Surrogate-model predictions

film of TiO2(100) [P42/mnm] on SrSnO3(010) / surrogate r2SCAN+rVV10 / work per unit area to separate the interface into two free surfaces: 0.68 J/m²
I41/amd YVO4(100) on P3221 CaIr2P2(10-10) / surrogate r2SCAN+rVV10 / work per unit area to separate the interface into two free surfaces: 1.25 J/m²
film of LiTl(110) on Fe(100) / surrogate r2SCAN+rVV10 / work per unit area to separate the interface into two free surfaces: 2.59 J/m²
film of TaAs(103) on YCu5(10-10) / surrogate r2SCAN+rVV10 / work per unit area to separate the interface into two free surfaces: 2.43 J/m²
CuPd(110) on RhSi(110) (FeSi structure) / surrogate r2SCAN+rVV10 (remark: this method has passed no lab check, and failed one on pairs that react) / reversible work per unit area to separate the interface into two free surfaces: 3.38 J/m²
film of Ta2N(10-10) on Lu2WO6(101) / surrogate r2SCAN+rVV10 (remark: this method failed a lab check: work of separation) / work per unit area to separate the interface into two free surfaces: 3.1 J/m²
film of rhombohedral MoS2(0001) on MoSe2(0001) / surrogate r2SCAN+rVV10 / work per unit area to separate the interface into two free surfaces: 0.35 J/m²
film of YF3(010) on Rh2S3(010) / surrogate r2SCAN+rVV10 / work per unit area to separate the interface into two free surfaces: 0.37 J/m²
film of Re(10-10) on Ag3PSe4(010) / surrogate r2SCAN+rVV10 (remark: this method failed a lab check: work of separation) / work per unit area to separate the interface into two free surfaces: 2.24 J/m²
Pd2Si(11−21) (Fe2P type) with a CuPd(110) overlayer / surrogate r2SCAN+rVV10 (remark: this method has passed no lab check, and failed one on pairs that react) / reversible work per unit area to separate the interface into two free surfaces: 3.25 J/m²
P63/mmc Re(10-10) on I4/mmm Sr2TiO4(001) / surrogate r2SCAN+rVV10 (remark: this method failed a lab check: work of separation) / work per unit area to separate the interface into two free surfaces: 1.34 J/m²
film of Li(100) on c-BN(110) / surrogate r2SCAN+rVV10 (remark: this method failed a lab check: work of separation) / work per unit area to separate the interface into two free surfaces: 1.27 J/m²
film of MgCu2(100) on Pt2Ge(10-10) / surrogate r2SCAN+rVV10 / work per unit area to separate the interface into two free surfaces: 3.25 J/m²
film of hexagonal GaN(10-10) on YVO4(110) / surrogate r2SCAN+rVV10 / work per unit area to separate the interface into two free surfaces: 1.31 J/m²
film of Hf2Ge(112) on Li(100) / surrogate r2SCAN+rVV10 / work per unit area to separate the interface into two free surfaces: 1.88 J/m²
film of ZrGe(110) on FePd(001) / surrogate r2SCAN+rVV10 / work per unit area to separate the interface into two free surfaces: 3.28 J/m²